Calculated results with some random noise added

When Hf on Al's site next to Hf on Al's site in α-Al2O3 is calculated with approximate HSE06, the transition level above valence band (0/-1) is 6.93 eV.